Properties predicted by machine learning:

[ML-r2SCAN meta-GGA] amorphous boron tellurium oxynitride (B₀.₅₆Te₀.₄₄O₁.₁₄₇N₀.₃₈₂) (remark: a learned potential made the glass): static k value = 11.7